Rough figures, taken from calculations and perturbed at random

crystal, space group, system, method, remark, result
C, Fd-3m, B on C's site next to Mg on C's site, approximate HSE06, -, transition level above valence band (+1/0) 1.15 eV
wurtzite gallium(III) nitride, P6₃mc, Sc replacing Ga next to B replacing Ga (Sc_Ga–B_Ga), approximate HSE06, -, binding energy (positive if they attract) (Fermi level at mid-gap) 0.47 eV
alpha-quartz silicon dioxide, -, Sn replacing Si next to S replacing O (Sn_Si–S_O), approximate HSE06, -, binding energy (positive if they attract) (S_O(+1) + Sn_Si(0) → S_O–Sn_Si(+1)) 0.58 eV
cubic yttrium(III) oxide, -, Y vacancy next to Al replacing Y (V_Y–Al_Y), approximate HSE06, -, binding energy (positive if they attract) (Al_Y(0) + v_Y(-3) → Al_Y–v_Y(-3)) 0.45 eV
IGZO, P2/m, "In vacancy next to Al replacing Zn (V_In–Al_Zn), ordered alloy", approximate HSE06, Al_Zn–v_In can rearrange into a lower defect, binding energy (positive if they attract) (Al_Zn(+1) + v_In(-2) → Al_Zn–v_In(-1)) 0.58 eV
silicon-I, -, O in an interstitial position next to Se at a substitutional site (Oᵢ–Se_Si), approximate HSE06, -, binding energy (positive if they attract) (Se_Si(+1) + O_i(0) → Se_Si–O_i(+1)) 0.39 eV
rutile stannic oxide, P4₂/mnm, "Cl–vacancy pair moving on the O sublattice, q=+1", approximate r2SCAN, "The lowest form has the vacancy as far from the guest as the definition allows, so they may repel, and be kept together only by the definition", migration barrier (along [0 0 1]) 4.43 eV
sapphire (aluminium oxide), -, Zr replacing Al next to Zr replacing Al (Zr_Al–Zr_Al), approximate HSE06, -, binding energy (positive if they attract) (Zr_Al(+1) + Zr_Al(+1) → Zr_Al–Zr_Al(+2)) -0.25 eV
zincblende gallium(III) arsenide, F4̄3m, "Al diffusing interstitially, q=+1", approximate HSE06, -, migration barrier (in all three dimensions) 1.51 eV
HZO, Pc, "N replacing O (N_O), ordered alloy", approximate HSE06, -, transition level above valence band (+2/+1) 1.58 eV
4H-silicon carbide, P6₃mc, O in an interstitial position next to Be replacing Si (Oᵢ–Be_Si), approximate HSE06, Be_Si–O_i can rearrange into a lower defect, binding energy (positive if they attract) (Be_Si(-1) + O_i(0) → Be_Si–O_i(-1)) 1.59 eV
MgO, Fm-3m, N on O's site next to a vacancy of Mg, approximate HSE06, N_O–v_Mg can rearrange into a lower defect, binding energy (positive if they attract) (between neutral defects) 2.18 eV
cubic Sc2O3, Ia-3, F on O's site next to a vacancy of O, approximate HSE06, -, transition level above valence band (0/-1) 5.37 eV
polar orthorhombic hafnium dioxide, Pca2₁, "Ti–vacancy pair moving on the Hf sublattice, q=-4", approximate r2SCAN, -, migration barrier (along [0 0 1]) 2.59 eV
w-aluminum nitride, -, Mg replacing Al next to Be replacing Al (Mg_Al–Be_Al), approximate HSE06, -, binding energy (positive if they attract) (Be_Al(0) + Mg_Al(0) + h⁺ → Be_Al–Mg_Al(+1)) 0.16 eV
beta-silicon nitride, -, Si antisite on the N site next to Hf replacing Si (Si_N–Hf_Si), approximate HSE06, -, transition level above valence band (0/-1) 2.85 eV